Machine-learning estimates, not calculations

Compound & Method & Work of separation [J/m²] \\
\hline
HfSe$_3$(001) (P2$_1$/m)/AlGaN$_2$(100) (Pmc2$_1$) [wurtzite (11-20)] & ML-r²SCAN+rVV10 & 0.37 \\
SnF$_3$(110) (Fm$\bar{3}$m)/ZrS$_3$(001) (P2$_1$/m) & ML-r²SCAN+rVV10 & 0.12 \\